Surrogate-model predictions

[surrogate hybrid DFT (HSE06)] 2H-WS2, Mn at an interstitial site complexed with a F-for-S substitution (remark: shallow levels aren't counted): (+2/+1) double donor level above the valence band = 0.28 eV
[estimated hybrid DFT (HSE06)] cubic Sc2O3, Fe at an interstitial site complexed with an Ag-for-Sc substitution (remark: shallow levels aren't counted): (+1/0) donor level above the valence band = 2.1 eV
[ML-estimated hybrid DFT (HSE06)] rutile SnO2 in #136, Fe at an interstitial site complexed with a Mo-for-Sn substitution (remark: shallow levels aren't counted): (+2/+1) double donor level above the valence band = 2.18 eV
[estimated hybrid DFT (HSE06)] CaF2 in Fm-3m, Sc on Ca's site next to a vacancy of F (remark: shallow levels aren't counted): (+1/0) donor level above the valence band = 7.54 eV
[surrogate hybrid DFT (HSE06)] 2H-MoS2, Si-for-S substitution complexed with a Nb-for-Mo substitution (remark: shallow levels aren't counted): (0/−1) acceptor level above the valence band = 0.33 eV
[ML-estimated hybrid DFT (HSE06)] gallium nitride (GaN), P-for-N substitution complexed with a Cl-for-N substitution (remark: shallow levels aren't counted): (+2/0) transition level above the valence band = 2.99 eV
[estimated hybrid DFT (HSE06)] monoclinic ZrO2, Sc-for-Zr substitution complexed with a S-for-O substitution (remark: shallow levels aren't counted): (+3/+1) transition level above the valence band = 1.69 eV
[estimated hybrid DFT (HSE06)] hexagonal La2O3 in #164, Na at an interstitial site complexed with an O vacancy defect (remark: shallow levels aren't counted): (−1/−2) double acceptor level above the valence band = 5.28 eV
[estimated hybrid DFT (HSE06)] orthorhombic Si2N2O in #36, Ta-for-Si substitution complexed with a Ga-for-N substitution (remark: shallow levels aren't counted): (0/−1) acceptor level above the valence band = 4.08 eV
[surrogate hybrid DFT (HSE06)] diamond (C), single vacancy complexed with substitutional Cl (remark: shallow levels aren't counted): (0/−1) acceptor level above the valence band = 3.4 eV
[surrogate hybrid DFT (HSE06)] aluminum nitride (AlN), Cl at an interstitial site complexed with a C-for-N substitution (remark: shallow levels aren't counted): (+1/0) donor level above the valence band = 1.18 eV
[ML-estimated hybrid DFT (HSE06)] m-HfO2, N at an interstitial site complexed with Cr at an interstitial site (remark: shallow levels aren't counted): (+1/0) donor level above the valence band = 3.13 eV
[ML-hybrid DFT (HSE06)] wurtzite BeO, Zr-for-Be substitution complexed with an Ag-for-Be substitution (remark: shallow levels aren't counted): (−1/−3) transition level above the valence band = 9 eV
[surrogate hybrid DFT (HSE06)] 3C-SiC in #216, H at an interstitial site complexed with a Cl-for-C substitution (remark: shallow levels aren't counted): (+1/0) donor level above the valence band = 2.19 eV
[ML-predicted hybrid DFT (HSE06)] β-Si3N4 in #176, Na-for-Si substitution complexed with a Ge-for-Si substitution (remark: shallow levels aren't counted): (−2/−3) triple acceptor level above the valence band = 2.6 eV
[ML-estimated hybrid DFT (HSE06)] anatase TiO2 in I41/amd, Y on Ti's site next to interstitial Co (remark: shallow levels aren't counted): (+3/+2) triple donor level above the valence band = 0.74 eV